Estimated by a model fitted to DFT

Fm$\bar{3}$m Ir (100) deposited on F$\bar{4}$3m ScAuSn (110) by ML-r2SCAN+rVV10 (remark: this method failed a lab check: work of separation) => W$_{sep}$ 4.27 J m-2